Values estimated by a neural network for known or invented materials.

Formula	Method	Interface dipole [eV]
tetragonal KAgO(101)/orthorhombic GeAsSe(001) interface	ML-r2SCAN+rVV10	-1.35
Pm-3m TiRu(110) on P63/mmc BaAgP(10-10), fit 2	ML-r2SCAN+rVV10	1.17
trigonal BeF2(10-10)/rock-salt MgO(100) interface	ML-r2SCAN+rVV10	2.14
pyrite-type RuTe2(111)/cubic Bi2Sn2O7(110) interface	ML-r2SCAN+rVV10	0.22